Estimated by a model fitted to DFT

[ML-HSE06] sinoite (Si2N2O), single Ga atom replacing O next to one Y atom in place of a host Si atom (remark: shallow levels aren't counted): (+2/+1) level measured from the valence band maximum = 1.67 eV
[surrogate HSE06] β-Si3N4, complex of an arsenic atom occupying a nitrogen site and titanium substituting for silicon (remark: shallow levels aren't counted): -1/-2 charge-state transition energy above the VBM = 5 eV